Predictions of a model fitted to DFT

Calculations on Sc₂TiRh₅Sn₂ (P4/mbm) with ML-r²SCAN yield a reflectance at the local minimum of the reflection spectrum of 45 %.
With ML-r²SCAN, we obtain for AgTiO(AsO₄) (C2/c) a bulk modulus B of 97 GPa.